Machine-learning estimates, not calculations

According to surrogate HSE06, an Al substitutional on C neighboring the Cl interstitial in 4H-silicon carbide (P6_3mc, no. 186) has a binding energy (positive if they attract) (Al_C(-1) + Cl_i(-1) → Al_C–Cl_i(-2)) of 0.17 eV.